| Compound | Space group | Theory | Result |
|---|---|---|---|
| LiSnP | #186 | ML-r²SCAN and r²SCAN+rVV10 | electronic polarisability 12 Å³ per formula unit |
| Ge₂TaO₆ | #15 | ML-r2SCAN | mean longitudinal polar phonon 67 meV |